Surrogate-model predictions for known or invented materials (not simulated directly).

At the ML-r²SCAN+rVV10 level, non-crystalline Se0.53Sb0.2As0.16P0.11 (remark: a learned potential made the glass) shows an energy of formation of -0.07 eV atom⁻¹.
At the ML-DFT-r2SCAN level, SrLaPtAuAs2 (#51) shows an estimated energy band gap of 0.00 eV.
According to ML-DFT-r2SCAN, Zr3TiNb4Ni6Pt2 (#166) has a shear modulus of 78 GPa.
According to ML-r²SCAN+U, Ce5C2Cl9 (#2) has a formation enthalpy of -2.24 eV atom⁻¹.
At the ML-DFT-r2SCAN level, the Mg5TaPd5Pt4Au3(1-10) surface (#1) shows a WF of 4.53 eV.
According to ML-DFT-r2SCAN, the NaBi2SbO4(TeO3)2(110) surface (#2) has a surface energy per unit area of 0.40 J/m2.
At the ML-DFT-r2SCAN level, YNi2Zn5 (#71) shows a formation enthalpy of -0.26 eV atom⁻¹.
At the ML-DFT-r2SCAN level, non-crystalline Al0.67Li0.19Si0.14Ox (remark: a learned potential made the glass) shows a zero-frequency dielectric constant of 7.6.
At the ML-r²SCAN+rVV10 level, a PtSi (100) (Pnma)/La2Pd2O5 (110) (P4_2/m) junction (remark: this method failed a lab check) shows a work of separation W_sep of 2.46 J/m2.
At the ML-DFT-r2SCAN level, TeMoO6 (#7) (temperature: 300) shows an isotropic average of the lattice thermal conductivity tensor at room temperature without isotopic disorder (phonon Boltzmann equation, r2SCAN meta-GGA) of 15.5 W m-1 K-1.
According to ML-r²SCAN+rVV10, Fm-3m TiC(100) on Fm-3m Co2MnAl(110), fit 3 (remark: this method failed a lab check) has a work of separation W_sep of 3.26 J/m2.
At the ML-DFT-r2SCAN level, Ca2Dy6WO14 (#5) shows a hole mass of 6.3 m_e.
According to ML-r²SCAN+rVV10, non-crystalline Si0.59W0.22B0.19Ox (remark: a learned potential made the glass) has an energy of formation of -2.65 eV atom⁻¹.
According to ML-DFT-r2SCAN, Ba3LaZn4 (P4/mmm) has a shear modulus of 17.8 GPa.
At the ML-r²SCAN+rVV10 level, BL CoNiS4 (remark: this method failed a lab check) shows an ideal work of separation of 0.791 J/m2.
At the ML-DFT-r2SCAN level, non-crystalline Al0.36W0.33Zn0.31Ox (remark: a learned potential made the glass) shows a zero-frequency dielectric constant of 9.9.
At the ML-DFT-r2SCAN level, the LaAl3Fe2(201) surface (#12) shows a WF of 3.32 eV.
At the ML-r²SCAN+rVV10 level, amorphous Hf50K38P12 oxide (remark: a learned potential made the glass) shows a density ρ of 5.94 g/cm³.
At the ML-r²SCAN+rVV10 level, K3NaAg2As2 (#4) shows an electron band mass of 0.36 m_e.
At the ML-DFT-r2SCAN level, Co with O in solid solution (900 K) shows a ΔG_seg (bulk → GB) of -0.98 eV.
According to ML-DFT-r2SCAN, LaGa2Si (#87) has a K0 of 73 GPa.
According to ML-DFT-r2SCAN, I in Cu at 400 K has a ΔG_seg (bulk → GB) of -1.32 eV.
At the ML-DFT-HSE06 level, ordered Ag2Te0.5S0.5 (#8) shows an estimated energy band gap of 0.39 eV.
According to ML-DFT-r2SCAN, PtAu2Al6 (#164) (remark: without LO-TO splitting) has a maximum zone-center phonon frequency (no LO-TO splitting) of 308 cm⁻¹.
At the ML-DFT-r2SCAN level, the Hg2In4Pb3(01-13) surface (#164) shows a WF of 3.92 eV.
At the ML-r²SCAN+rVV10 with HSE06 band edges level, the MoO3 (100)/Ag (111) interface shows an n-type Schottky barrier height of 0.41 eV.
According to an ML model of the study of adsorption in HSE06 (starting from r²SCAN's structures), the (10-1) surface of Zr2HfN2 (C2/m) has a hydrogen adsorption energy calculated with the HSE06 hybrid functional of -0.84 eV.
At the ML-DFT-HSE06 level, the point defect Gd_Pb in PbS (#225) (remark: further charges may be stable; 4f levels left out) shows an E(+1/0) - E_VBM of 0.78 eV.
According to ML-r²SCAN+rVV10, the Ni (111)/monolayer ZrSe2 junction has an energy per unit area to separate the interface into unrelaxed slabs of 1.33 J/m2.
According to ML-DFT-r2SCAN, Mg2InGdO5 (#160) has an estimated energy band gap of 2.72 eV.
At the ML-DFT-r2SCAN level, Mn4Fe8Ga3Ge (#166) shows an estimated energy band gap of 0.00 eV.
At the ML-r²SCAN+rVV10 level, CuAsF5 (#9) shows a formation enthalpy of -2.02 eV atom⁻¹.